{"formula": "amorphous SiO2/HfO2 with an oxide layer of 50% La and 50% Zr, at 3.6×10¹⁴ cations/cm²", "xc": "ML-r²SCAN", "remark": "a learned potential made the glass; this method failed a lab check; the HfO2 is largely crystalline", "threshold shift [V]": -0.400}